Estimates for ideal, clean interfaces

When the orthorhombic HfSi$_2$ (021)/cubic Au (110) interface is calculated with estimated r2SCAN+rVV10, the work of separation (WoS) is 2.64 J m-2. When the cubic BaMoO$_3$ (100)/monoclinic ZrTe$_3$ (001) interface is calculated with estimated r2SCAN+rVV10, the work of separation (WoS) is 1.16 J m-2. When Im-3m Ta(100) on Pm-3m AuZn(111) is calculated with estimated r2SCAN+rVV10, the work of separation (WoS) is 3.57 J m-2. We ran estimated r2SCAN+rVV10 on the cubic YZn (100)/cubic PrPt$_2$ (100) interface and found that its work of separation (WoS) is 3.4 J m-2. We ran estimated r2SCAN+rVV10 on the rhombohedral RbHoO$_2$ (10$\bar{1}$1)/rhombohedral KNdTe$_2$ (10$\bar{1}$4) interface and found that its work of separation (WoS) is 0.63 J m-2. We ran estimated r2SCAN+rVV10 on the tetragonal MoO$_2$ (100)/tetragonal V$_5$Si$_3$ (101) interface and found that its work of separation (WoS) is 3.37 J m-2. We ran estimated r2SCAN+rVV10 on the orthorhombic Hf$_3$AlN (021)/hexagonal Cd (10$\bar{1}$1) interface and found that its work of separation (WoS) is 2.63 J m-2. When Pm-3m SrTiO3(110) on Cmcm AgCuS(010) is calculated with estimated r2SCAN+rVV10, the work of separation (WoS) is 0.59 J m-2.